Surrogate-model predictions

compound, space group, case, functional, result
rock-salt MgO, -, C on O's site next to interstitial N, ML-HSE06, pair binding energy (C_O(+2) + N_i(+1) → C_O–N_i(+3)) 3.74 eV
bixbyite Sc2O3, -, "nearest-neighbor pair of an extra, interstitial Fe atom and In in place of one Sc atom", ML-estimated HSE06, association energy for In_Sc(0) + Fe_i(+3) → In_Sc–Fe_i(+3) 0.13 eV
molybdenite (MoS2), P63/mmc, rhenium replacing a molybdenum atom paired with rhenium replacing a molybdenum atom, ML-estimated HSE06, pair binding energy at total charge +2 -0.55 eV
HfO2, Pca21, La atom occupying a Hf site next to Na on the Hf site, estimated HSE06, binding energy (positive if they attract) (La_Hf(-1) + Na_Hf(-1) → La_Hf–Na_Hf(-2)) 0.38 eV
monoclinic ZrO2, P21/c, Be on Zr's site next to Nb on Zr's site, ML-estimated HSE06, binding energy (positive if they attract) (Be_Zr(+1) + Nb_Zr(+1) → Be_Zr–Nb_Zr(+2)) 0.13 eV
bixbyite Y2O3, -, Nb_Y substitution next to substitutional Te on the O sublattice, ML-predicted HSE06, stabilization energy of the pair in Nb_Y(0) + Te_O(-1) → Nb_Y–Te_O(-1) 1.15 eV
A-La2O3, -, Te replacing an O atom paired with Y on the La site, estimated HSE06, binding energy in the neutral charge state 0.55 eV
c-Si, -, C interstitial beside a Be atom at an interstitial site, surrogate HSE06, neutral complex dissociation energy 2.11 eV
zinc-blende SiGe, F-43m, "S_Ge-H_i pair, an ordered alloy", ML-HSE06, pair binding energy (S_Ge(+1) + H_i(-1) → S_Ge–H_i(0)) 1.05 eV
zinc-blende GaAs, -, Ge_Ga-Nb_Ga complex, ML-predicted HSE06, "energy lowering upon pairing, Ge_Ga(+1) + Nb_Ga(+1) → Ge_Ga–Nb_Ga(+2) -0.25 eV"
rhombohedral LaAlO3, -, Be atom occupying a La site next to Sn replacing a La atom, ML-HSE06, binding energy at E_F = mid-gap 0.51 eV
beta-Ga2O3, -, nearest-neighbor pair of a K_i interstitial and Na on the Ga site, surrogate HSE06, charge-neutral pair binding energy 3.96 eV
wurtzite AlN, -, P atom occupying a N site beside P replacing a N atom, ML-estimated HSE06, binding energy (positive if they attract) (between neutral defects) -0.02 eV
wurtzite BeO, -, one Na atom in place of a host Be atom with the Na_Be substitutional defect as its nearest neighbour, surrogate HSE06, E_B (neutral) 0.81 eV
cuprite Cu2O, -, Ga_Cu-Ga_O complex, estimated HSE06, energy gain upon Ga_Cu(+1) + Ga_O(-1) → Ga_Cu–Ga_O(0) 1.24 eV
4H-SiC, -, Sc in place of one Si atom paired with Sn on the C site, ML-HSE06, reaction energy gain for Sc_Si(-1) + Sn_C(0) → Sc_Si–Sn_C(-1) 0.02 eV
sphalerite-type CdTe, -, nearest-neighbor pair of a Cl atom at an interstitial site and La at a Cd site, surrogate HSE06, Fermi-level-dependent binding energy at mid-gap 0.55 eV
HfZrO4, Pc, "nearest-neighbor pair of Si at a Zr site and S at an O site, an ordered alloy", ML-estimated HSE06, E_B (neutral) 1.6 eV
tetragonal SrTiO3, -, C on Sr's site next to F on O's site, ML-estimated HSE06, binding energy (Fermi level at the conduction band's bottom) 0.32 eV
"crystalline InGaZnO4, with Ga and Zn ordered in rows", -, nearest-neighbor pair of a Zn_Ga substitution and substitutional antimony on the gallium sublattice, estimated HSE06, binding energy evaluated at the conduction band's bottom 0.85 eV
ceria (CeO2), Fm-3m, Li on the Ce site next to Mo in place of one Ce atom, ML-HSE06, pair binding energy (Li_Ce(-1) + Mo_Ce(+2) → Li_Ce–Mo_Ce(+1)) 0.81 eV
"zircon, ZrSiO4", -, single Ti atom replacing Si and one Se atom in place of a host O atom side by side, estimated HSE06, binding energy for E_F pinned at the valence band's top 1.28 eV
zinc-blende GaP, F-43m, "extra, interstitial H atom beside substitutional Nb on the Ga sublattice", surrogate HSE06, binding energy evaluated at mid-gap 0.84 eV
CaF2, Fm-3m, nearest-neighbour pair of substitutional Ga on the Ca site and an interstitial Co atom, ML-estimated HSE06, energy released by the reaction Ga_Ca(-1) + Co_i(-1) → Ga_Ca–Co_i(-2) 0.99 eV